Estimates for ideal, clean interfaces

{"compound": "film of InGaN2(010) [wurtzite (10-10)] on Fe2O3(01-12)", "method": "ML-estimated r2SCAN+rVV10", "work of separation [J m⁻²]": 1.4}
{"compound": "film of Y3Ge5(010) on rhombohedral Ga2O3(01-12)", "method": "ML-estimated r2SCAN+rVV10", "remark": "this method failed a lab check: work of separation", "work of separation [J m⁻²]": 1.7}
{"compound": "film of LiTaO3(11-20) on TlF(100)", "method": "ML-estimated r2SCAN+rVV10", "work of separation [J m⁻²]": 0.4}
{"compound": "film of CoB(210) on Sr2TiO4(001)", "method": "ML-estimated r2SCAN+rVV10", "remark": "this method failed a lab check: work of separation", "work of separation [J m⁻²]": 1.5}
{"compound": "film of SrPd5(0001) on Mg(10-10)", "method": "ML-estimated r2SCAN+rVV10", "work of separation [J m⁻²]": 3.9}
{"compound": "film of Pt2B(0001) on Ge(100)", "method": "ML-estimated r2SCAN+rVV10", "remark": "this method failed a lab check: work of separation", "work of separation [J m⁻²]": 2.7}
{"compound": "C2/m TaTe2(20-1) on P21/m V2O5(001)", "method": "ML-estimated r2SCAN+rVV10", "remark": "this method failed a lab check: work of separation", "work of separation [J m⁻²]": 0.4}
{"compound": "film of Zr5Ge3(10-10) on trigonal Si3N4(10-10)", "method": "ML-estimated r2SCAN+rVV10", "remark": "this method failed a lab check: work of separation", "work of separation [J m⁻²]": 3.8}
{"compound": "Pt(001) in contact with Ta2B(101)", "method": "ML-estimated r2SCAN+rVV10", "remark": "this method has passed no lab check, and failed one on pairs that react", "work of separation [J m⁻²]": 6}
{"compound": "P63/mmc C(0001) on P-6m2 MoP(10-11)", "method": "ML-estimated r2SCAN+rVV10", "work of separation [J m⁻²]": 0.6}
{"compound": "film of CaMg2Bi2(0001) on SrCaGe(001)", "method": "ML-estimated r2SCAN+rVV10", "work of separation [J m⁻²]": 1.2}
{"compound": "film of Ni3S2(10-11) on TiC(100)", "method": "ML-estimated r2SCAN+rVV10", "work of separation [J m⁻²]": 1.4}
{"compound": "film of InNbO4(010) on Cs2O(0001)", "method": "ML-estimated r2SCAN+rVV10", "work of separation [J m⁻²]": 0.4}
{"compound": "Pm-3n Nb3Ge(100) on Cmcm CaTi2O4(001)", "method": "ML-estimated r2SCAN+rVV10", "work of separation [J m⁻²]": 2.3}
{"compound": "film of Ta2C(0001) on Y3Ge5(001)", "method": "ML-estimated r2SCAN+rVV10", "work of separation [J m⁻²]": 3.6}
{"compound": "film of PdTe2(0001) on InP(111)B", "method": "ML-estimated r2SCAN+rVV10", "remark": "this method failed a lab check: work of separation", "work of separation [J m⁻²]": 0.7}
{"compound": "film of PdTe(10-10) on PtGe(011)", "method": "ML-estimated r2SCAN+rVV10", "work of separation [J m⁻²]": 1.5}
{"compound": "P63/mmc ZrNi3(0001) on Cmc21 Al4CO4(110)", "method": "ML-estimated r2SCAN+rVV10", "remark": "this method failed a lab check: work of separation", "work of separation [J m⁻²]": 1.6}
{"compound": "film of NiSi(111) on Ho(0001)", "method": "ML-estimated r2SCAN+rVV10", "work of separation [J m⁻²]": 3.7}
{"compound": "film of Ba3SiO5(112) on HfSe3(10-1)", "method": "ML-estimated r2SCAN+rVV10", "work of separation [J m⁻²]": 0.5}
{"compound": "film of SrMg(100) on Ca(100)", "method": "ML-estimated r2SCAN+rVV10", "work of separation [J m⁻²]": 1.1}
{"compound": "film of Cu3VSe4(110) on KHgF3(110)", "method": "ML-estimated r2SCAN+rVV10", "work of separation [J m⁻²]": 0.7}
{"compound": "film of LaRu2(111) on YPtSb(110)", "method": "ML-estimated r2SCAN+rVV10", "remark": "this method failed a lab check: work of separation", "work of separation [J m⁻²]": 2.1}
{"compound": "film of NbIr(100) on SrTe(100)", "method": "ML-estimated r2SCAN+rVV10", "remark": "this method failed a lab check: work of separation", "work of separation [J m⁻²]": 1.7}
{"compound": "Fm-3m Co2MnAl(110) on Pm-3m SrTl(110)", "method": "ML-estimated r2SCAN+rVV10", "work of separation [J m⁻²]": 2.3}
{"compound": "film of CsHgF3(100) on CaO2(001)", "method": "ML-estimated r2SCAN+rVV10", "work of separation [J m⁻²]": 1}
{"compound": "Ca(111) in contact with tungsten carbide-structured TaN(10−10)", "method": "ML-estimated r2SCAN+rVV10", "remark": "this method has passed no lab check, and failed one on pairs that react", "work of separation [J m⁻²]": 2.3}
{"compound": "film of Mo3Ge(111) on CaIn2P2(0001)", "method": "ML-estimated r2SCAN+rVV10", "remark": "this method failed a lab check: work of separation", "work of separation [J m⁻²]": 3.1}
{"compound": "film of Nb(110) on K2Te(110)", "method": "ML-estimated r2SCAN+rVV10", "remark": "this method failed a lab check: work of separation", "work of separation [J m⁻²]": 0.9}
{"compound": "film of ThRh3(110) on HoHg(110)", "method": "ML-estimated r2SCAN+rVV10", "work of separation [J m⁻²]": 3.7}
{"compound": "P213 RhSi(100) on P6422 TaSi2(10-11)", "method": "ML-estimated r2SCAN+rVV10", "work of separation [J m⁻²]": 3.4}
{"compound": "film of ScAl3(100) on AlAs(110)", "method": "ML-estimated r2SCAN+rVV10", "remark": "this method failed a lab check: work of separation", "work of separation [J m⁻²]": 1.4}